Surrogate-model predictions

Calculations on the C_i-O_i complex in diamond (C) with estimated HSE06 (remark: shallow levels aren't counted) yield a ε(-1/-2) above the valence band maximum of 5.03 eV.

With surrogate HSE06, we obtain for Ge on Al's site next to Lu on Al's site in α-Al2O3 (remark: shallow levels aren't counted) an energy of the -1/-3 transition above the valence band top of 7.45 eV.

Calculations on the Re-on-Hf substitution with substitutional Mg on the Hf site as its nearest neighbour in Hf0.5Zr0.5O2 in hafnia's polar orthorhombic form, with Hf and Zr in alternate (001) planes with surrogate HSE06 (remark: shallow levels aren't counted) yield a E(-3/-4) − E_VBM of 5.12 eV.

With estimated HSE06, we obtain for Ti on Ga's site next to Y on Ga's site in beta-Ga2O3 (remark: shallow levels aren't counted) a +1/0 charge-state transition energy above the VBM of 3.62 eV.